La0.5Bi0.5Ga0.25Sc0.75O3/Sr0.5Pb0.5HfO3 on BaHf0.75Sn0.25O3(001) by an ML model of a dielectric-dependent hybrid+SOC (remark: this method failed a lab check) -> electron barrier from the first layer into the second 0.70 eV
AgNbO3/PbTi0.75Ge0.25O3 on LSAT(001) by an ML model of a dielectric-dependent hybrid+SOC (remark: this method failed a lab check) -> electron barrier from the first layer into the second 0.60 eV
junction between β-Al0.25In0.5Ga1.25O3 and β-LuGaO3, strained to β-Ga2O3 (−201) by an ML model of a dielectric-dependent hybrid+SOC (remark: this method failed a lab check) -> electron barrier from the first layer into the second 1.03 eV
junction between KTaO3 and BaSnO3, strained to PrScO3 (001) by an ML model of a dielectric-dependent hybrid+SOC (remark: this method failed a lab check) -> electron barrier from the first layer into the second -0.51 eV
junction between KNbO3 and K0.5Ag0.5Ta0.5Nb0.5O3, strained to SrTiO3 (001) by an ML model of a dielectric-dependent hybrid+SOC (remark: this method failed a lab check) -> electron barrier from the first layer into the second 0.39 eV
junction between β-Al0.75In0.5Ga0.75O3 and β-(AlxGa1−x)2O3 (x = 0.125), strained to β-In0.25Ga1.75O3 (010) by an ML model of a dielectric-dependent hybrid+SOC (remark: this method failed a lab check) -> electron barrier from the first layer into the second 0.18 eV
junction between PbZrxGe1−xO3 (x = 0.75) and KTaO3, strained to SrZr0.25Sn0.75O3 (001) by an ML model of a dielectric-dependent hybrid+SOC (remark: this method failed a lab check) -> electron barrier from the first layer into the second -0.54 eV
β-Al0.5In0.5GaO3/β-Al1.25In0.5Ga0.25O3 on β-Al0.75Ga1.25O3(010) by an ML model of a dielectric-dependent hybrid+SOC (remark: this method failed a lab check) -> electron barrier from the first layer into the second 0.54 eV